- CaLa2Cu2O6 in Pc: ML-r2SCAN meta-GGA shear modulus of elasticity 58 GPa
- GeMo7S16 in Cm: ML-PBEsol with spin–orbit coupling bulk resistivity at room temperature 75 uOhm cm
- Ba3CoP3 in C2/m: ML-r2SCAN meta-GGA ΔEf -0.98 eV per atom
- Cu2GeTe3 in Pm, (001)-oriented surface: ML-RPBE adsorption energy of atomic hydrogen at the GGA-RPBE level 0.50 eV
- CsKMg2P2 in P4mm, (001)-oriented surface: ML-r²SCAN+rVV10 surface energy per unit area 0.24 J m-2
- As (0001) contact to GaTe monolayer: ML-r²SCAN+rVV10 energy per unit area to separate the interface into unrelaxed slabs 0.21 J m-2
- LaCuAg2 in C2/c, (100) surface: ML-DFT (PBEsol) vacuum work function 3.36 eV
- Cs3KPo2O6 in P-3m1: ML-r2SCAN meta-GGA direction-averaged coefficient of linear thermal expansion (CLTE) at 300 K 23.6 ×10⁻⁶ K⁻¹
- NaTiS2 in R-3m, (01-12)-oriented surface: ML-r²SCAN+rVV10 vacuum work function 3.87 eV
- CaIn4Sn2Mo3O20 in Imm2: ML-r2SCAN meta-GGA static dielectric constant ε0 27.0
- Zr3GeO8 in I-42m, Co(Zr): ML-HSE06 hybrid DFT (remark: further charges may be stable) charge-state transition level (0/-) referenced to the VBM 0.98 eV
- V2GeO4 in Pnma, Va(Ge)^0, germanium chemical potential at its upper limit: ML-r²SCAN+U energy of formation 1.29 eV
- RbBi(SeO4)2 in P-3: ML-HSE06 hybrid DFT predicted band gap 4.83 eV
- ordered Hf0.0625Zr0.9375O2 in P1: ML-r2SCAN meta-GGA effective mass of a hole (m*h) 3.7 m_0
- NaAg3TiS4 in P-43m, Ag and Ti on each other's sites, charge: 0: ML-r2SCAN meta-GGA swap energy ΔE_swap for two nearby atoms 2.65 eV
- Ti3VZn4 in Pmmm, (110)-oriented surface: ML-r2SCAN meta-GGA surface energy per unit area 1.92 J m-2